Neither calculated nor measured, every value below is a machine-learned model's estimate of what the named method would find. Some random noise has been added.

Checked the ML-estimated HSE06 pairwise binding energy for interstitial Fe with F at a site normally held by O as its nearest neighbour in InGaZnO4 (P2/m) (remark: all defects neutral) and got about -0.6 eV.
The value we adopt for the ML-estimated HSE06 pair binding energy (energy of the isolated neutral defects minus that of the neutral pair) of vanadium at an interstitial site adjacent to an extra Pd atom between lattice sites in cubic BN is 3.8 eV.
Within the ML-estimated HSE06 approximation, the pair dissociation energy (energy needed to split the neutral pair into isolated neutral defects) for a defect pair in BN (P63/mmc) with the Be-on-B substitution next to Li at a site normally held by B takes the value 0.0 eV.
The ML-estimated HSE06 data give the defect-pair binding energy for substitutional C on the O site immediately neighbouring the Cl interstitial in BeO (remark: all defects neutral) as 3.8 eV.
